A fitted model's guesses for real and hypothetical materials.

Calculations on Al3 O7 V1 [Cmcm] with ML-HSE06 hybrid DFT yield a sub-gap reflectivity R of 0.119.
Calculations on Se2 Sn1 Sr1 [P4/mmm] with ML-r2SCAN+rVV10 yield an energy separation between the two lowest conduction bands of 0.24 eV.